Estimated by a model fitted to DFT

Within ML-estimated HSE06 hybrid DFT, a Nb atom occupying a Zr lattice site adjacent to a Ba atom occupying a Zr lattice site in m-zirconia is found to have a pair binding energy (Ba$_{\mathrm{Zr}}^{•}$ + Nb$_{\mathrm{Zr}}^{•}$ → (Ba$_{\mathrm{Zr}}$–Nb$_{\mathrm{Zr}}$)$^{••}$, > 0 is attractive) of 0.16 eV.